| compound | space group | method | hole mass [m_0] |
|---|---|---|---|
| Cu3V2O8 | R-3m | ML-r²SCAN | 4.7 |
| Sn8TeSe6O | P-1 | ML-r2SCAN+rVV10 | 0.46 |